Formula & Theory & Remark & Result \\
\hline
single-layer HfS$_{2}$ supported on HfTe$_{2}$ & ML-r2SCAN+rVV10 with HSE06 band edges & this method failed a lab check & n-type Schottky barrier 0.26 eV \\
glassy As$_{47}$Sb$_{11}$Se$_{42}$ & an ML model of a learned potential & - & ρ 4.56 g/cm³ \\